crystal	space group	method	lowest plasmon [eV]
Zr6Ag5Rh2Au5	I4/mcm	ML-r2SCAN	12
Sc-Rh-Ta compound ScRh3Ta2	P-3m1, trigonal	ML-r2SCAN	13
Sc5SnB3Pt7Rh5	Cm, monoclinic	ML-r2SCAN	14
Y-Mg-Pd-Cu compound Y3Mg3Pd2Cu	P-62m, hexagonal	ML-r2SCAN	12